ML-r2SCAN gives the Ag2 Hf3 Mg1 S8 (0001) surface (R-3m) a VBM depth below vacuum of 5.1 eV.
ML-r2SCAN predicts that the Ca1 Li6 O4 (201) surface (P4_2/nmc) has a VBM depth below vacuum of 4.0 eV.